Read every value below as a machine-learned estimate of what the stated method would give, not as a calculation or measurement. Some random noise has been added.

We report the surrogate HSE binding energy (positive if they attract) (between neutral defects) for the Ru-O pair ($\mathrm{Ru_{i}}$–$\mathrm{O_{Ge}}$) in zinc-blende Si$_{0.5}$Ge$_{0.5}$ (an ordered alloy) as about 2.1 eV.
The surrogate HSE complex binding energy (neutral defects, positive if bound) for an interstitial gold atom neighboring an interstitial copper atom in elemental silicon (Si) is 0.9 eV.
Question: For an arsenic dopant on a silicon site adjacent to a copper dopant on a silicon site in zincblende Si<sub>0.5</sub>Ge<sub>0.5</sub> (No. 216, an ordered alloy), what is the binding energy (positive if they attract) (between neutral defects) in surrogate HSE? Answer: 1.1 eV.
For a complex of one vacancy and two Te and one Sn on adjoining lattice sites in diamond-cubic germanium (Fd$\bar{3}$m, No. 227), the vacancy-dopant cluster binding energy (amount by which the neutral cluster lies below all its isolated neutral parts) expected from surrogate HSE is about 5.3 eV.
Based on surrogate HSE, the binding energy of the complex for neutral defects (energy released on pairing) for a pair made of a substitutional sodium impurity and a substitutional silicon impurity (Na_Ge–Si_Ge) in α-germanium is estimated at 0.3 eV.
Note on a substitutional zinc atom next to a substitutional iron atom in Ge (germanium): pair binding energy (neutral pair from neutral constituents, energy released on pairing) with surrogate HSE is 0.4 eV.
